Surrogate-model predictions for known or invented materials:

compound & space group & case & functional & remark & result \\
\hline
Bi(0001)/scheelite-structured BaWO$_4$(101) interface & - & - & ML-r²SCAN+rVV10 with HSE06 band edges & - & E$_c$ − E$_F$ at the interface 3.30 eV \\
monoclinic CdGa$_7$Al$_7$SnAs$_{16}$ & C2, #5 & - & ML-r2SCAN meta-GGA & - & bulk elastic modulus 71 GPa \\
BiS2 & C2/m & Cl on S's site, in the growth that favours it most & ML-r²SCAN+rVV10 with HSE06 band edges & further charges may be stable & formation energy (E$_F$ = E$_g$/2) 0.55 eV \\
InGaP (In fraction 0.6875)/GaAsP (P fraction 0.6875) heterojunction, (110) orientation, at the in-plane lattice constant of InAs & - & - & ML-HSE06+SOC & this method failed a lab check & valence-band offset (first layer minus the second layer) -0.31 eV \\
rhombohedral ZnSnO$_3$ & R$\bar{3}$, #148 & Ni$_{Sn}$, in the growth that favours it most & ML-r²SCAN with HSE06 band edges & further charges may be stable & formation energy (E$_F$ = E$_g$/2) 1.29 eV \\
Ba2SrGe & P6mm & - & ML-DFT (PBEsol) & - & electrical resistivity at 300 K 143 μΩ·cm \\
orthorhombic ordered AsTe$_{0.5}$Se$_{2.5}$ & Cmcm, #63 & (001) face & ML-r2SCAN meta-GGA & - & ionisation energy 5.34 eV \\
amorphous Si80La20 oxynitride with 29% N & - & - & ML-r2SCAN meta-GGA & a learned potential made the glass & estimated energy gap including band tails 3.40 eV \\